Surrogate-model predictions

{"formula": "VRh3(100) (Pm-3m) on top of Si3N4(10-10) (P31c)", "xc": "ML-r2SCAN+rVV10", "remark": "this method failed a lab check: work of separation", "work of separation [J/m²]": 3.57}
{"formula": "Sr(001) on PtSi(011) (MnP structure)", "xc": "ML-r2SCAN+rVV10", "remark": "this method has passed no lab check, and failed one on pairs that react", "work of separation [J/m²]": 2.19}